None of the values below was calculated or measured; each is a machine-learned estimate of what the named method would yield. Some random noise has been added.

The ML-predicted HSE prediction for the pairing energy for neutral defects (positive means attraction) of Br on Si's site next to Ru on Ge's site in zinc-blende SiGe (F-43m, an ordered alloy) is 1.9 eV.
Within ML-predicted r²SCAN, the solute segregation energy (energy with the dopant at its preferred interface site less that with it in the semiconductor) for an interface between Ta2Si and Si(100) containing one tin atom in place of a host Si atom (remark: an idealized interface) comes to -0.2 eV.
Next is interstitial C next to interstitial Pt in zinc-blende ZnS (F-43m), where ML-predicted HSE puts the pair binding energy (neutral defects, positive means attraction) at 3.3 eV.
The ML-predicted r²SCAN result for the work of separation (relaxed, with the impurity staying on whichever surface gives the lower energy) of TiN(001) on TiSi-terminated Ti5Si3(0001) with fluorine at 0.17 monolayer coverage between them (remark: not checked against measurements) is 0.56 J m-2.
The ML-predicted r²SCAN number for the minimum segregation energy (interface minus semiconductor interior, at the most favourable site) of tin occupying one Ge site in the interfacial region of WGe2 (MoSi2 type)/Ge(111) (remark: an idealized interface) is -0.1 eV.
Note that the ML-predicted HSE total binding energy (energy released on assembling the neutral cluster from isolated neutral defects) for the vacancy-dopant cluster Be3TeV in diamond-cubic Ge is about 4.5 eV.
Using ML-predicted HSE, we find that the binding energy of the added interstitial for the N_i defect trapped by the NV cluster in diamond-cubic Ge (Fd-3m) (remark: all defects neutral) is 3.3 eV.
Property: binding energy of the complex (neutral defects, positive if bound); system: the (Ni_i–Si_O) defect complex in rutile (TiO2); ML-predicted HSE value: 1.82 eV.
Our ML-predicted r²SCAN estimate of the work of separation after relaxation for an overlayer of Pd(001) on SrMoO3(110) with manganese at a dose of 4.5e14 cm^-2 at the buried interface (remark: not checked against measurements) is 1.5 J m-2.
The ML-predicted r2SCAN+rVV10 number for the relaxed film-substrate work of separation of an interface holding 1.1e15 atoms/cm² of chromium between Sn(100) and RuB2(210) (remark: this method has passed no lab check, and failed one on pairs that react) is 3.0 J m-2.
For a system consisting of the Ti(0001)-on-Sr-terminated SrHfO3(010) interface carrying 9.5 atoms of hydrogen per square nanometre (remark: this method failed a lab check: a work of adhesion's change between two substrates), the ML-predicted r2SCAN+rVV10 relaxed separation work (lower of the values for leaving the impurity on the film or on the substrate) is about 1.5 J m-2.
Applied to a platinum interstitial defect complexed with a gallium-on-zirconium substitution (Ptᵢ–Ga_Zr) in monoclinic ZrHfO₄ (No. 7, chemically ordered alloy), ML-predicted HSE gives the binding energy (positive if they attract) (between neutral defects) as 6.1 eV.
With exchange and correlation described by ML-predicted HSE, the binding energy of the complex (neutral pair from neutral constituents, positive if bound) for the Li_{Ge}-Re_{Ge} associate in diamond-cubic Ge (Fd-3m) is 1.55 eV.
The short answer is that the ML-predicted r²SCAN segregation energy per dopant atom for an interstitial sulfur atom at the a-Zr0.9Y0.1O1.95/Si(100) interface (remark: an idealized interface; a learned potential made the glass) is about -2.54 eV.
The table lists the ML-predicted r²SCAN segregation energy (negative when the best interface site is more stable than a site inside the semiconductor) for cobalt at an interstitial site at the interface between Ti5Ge3 and Ge(100) (remark: an idealized interface) as -2.7 eV.
In the ML-predicted r²SCAN description of one scandium atom in an interstitial position at the plane of contact between Zr (hcp) and Ge(100) (remark: an idealized interface), the interfacial segregation energy is -3.4 eV.
